{"compound": "CrGaHf2", "space_group": "P4/mmm", "system": "(001) face", "method": "ML-r²SCAN", "adsorption energy of O by r2SCAN [eV]": -3.17}
{"compound": "ErRbS2", "space_group": "R-3m", "method": "ML-r²SCAN", "mean electron mass [m_e]": 0.52}
{"compound": "NdBO3", "space_group": "Pnma", "method": "ML-r²SCAN", "hole mass [m_e]": 1.90}
{"compound": "Ir2P/GaAs(110)", "method": "ML-r2SCAN with HSE06 band edges", "remark": "this method failed a lab check", "electron barrier [eV]": 0.58}
{"compound": "SiGe (25% Ge)/GaAsP (31.25% P) heterojunction, (110) orientation, at the in-plane lattice constant of Ge", "method": "ML-HSE06+SOC", "remark": "this method failed a lab check", "hole barrier from the first layer into the second [eV]": 0.18}
{"compound": "amorphous Al0.79La0.21O0.879N0.414", "method": "ML-r2SCAN with HSE06's shift", "remark": "a learned potential made the glass; this method failed a lab check", "predicted Tauc gap [eV]": 4.46}
{"compound": "BaSr2BPO7", "space_group": "P-1", "system": "(001) surface, from the bulk band edges", "method": "ML-HSE", "ionization energy [eV]": 5.10}
{"compound": "SnNiSr10Se24", "space_group": "P1", "method": "ML-HSE", "electronic permittivity": 6.85}
{"compound": "amorphous 36.4HfO2·35.3ZrO2·21.4TeO2·7La2O3", "method": "ML-r2SCAN+rVV10", "remark": "a learned potential made the glass", "formation energy [eV/atom]": -3.17}
{"compound": "interface between crystalline W3Ag and ZrO2", "method": "ML-r²SCAN", "remark": "a learned potential made the glass", "unrelaxed work of separation [J/m²]": 2.65}
{"compound": "amorphous 84.8SnO2·10.5WO3·4.7La2O3", "method": "ML-r2SCAN+rVV10", "remark": "a learned potential made the glass", "formation energy [eV/atom]": -1.95}
{"compound": "AgBaSi", "space_group": "Immm", "method": "ML-r²SCAN", "predicted band gap [eV]": 0.00}